Machine-learning estimates, not calculations

baddeleyite-type HfO2, extra, interstitial nitrogen atom paired with an extra, interstitial nitrogen atom | estimated HSE06 (remark: shallow levels aren't counted) | ε(+2/0) referenced to the valence band edge: 2.35 eV